Machine-learning estimates, not calculations

With estimated HSE06, we obtain for Na on Hf's site next to interstitial N in HfZrO4 [Pc] (an ordered alloy) a binding energy associated with Na_Hf(-1) + N_i(+2) → Na_Hf–N_i(+1) of 2.28 eV.
With surrogate HSE06, we obtain for the Ga vacancy paired with Hf occupying one Ga site at nearest-neighbour distance in wurtzite GaN [P63mc] (remark: shallow levels aren't counted) a transition level above valence band (0/-1) of 1.38 eV.